Estimates, from a fitted model

For each compound: ML-estimated band gap E_g [electron volts]; ML-estimated thermal conductivity [W/(m K)]; ML-estimated linear thermal expansion coefficient [10⁻⁶/K]
Cu1.2Ni0.8O 1.41, 16.5, 10.5
RhTiSb 1.44, 14.3, 8.7
MoMgSe4 (No. 12) 1.31, 2.04, 14.3
K2As (No. 62) 0.71, 1.01, 36.0
K4V2S7 1.56, 1.18, 26.8
CaSb2WO7 3.28, 1.45, 11.6
EuYCuS3 1.93, 1.44, 12.0
Al1.8Sn0.2O3 6.96, 7.0, 6.4
Ca2BaSb2 1.74, 2.88, 14.5
Cs2Cd0.25Si3Hg0.75Se8 2.46, 0.492, 18.8
Pb0.99Ca0.01Ta2V2O11 2.24, 2.23, 3.5
Cu0.41Mn0.59SeO3 (No. 62) 2.94, 1.93, 13.9
Y4BiInO9 (Aea2) 3.44, 1.64, 9.8
Dy0.5Gd0.5ZnAsO 1.67, 2.35, 12.6
Li7Sb3 0.88, 4.34, 28.1
Ca0.5Ba0.5I2 5.25, 0.66, 30.1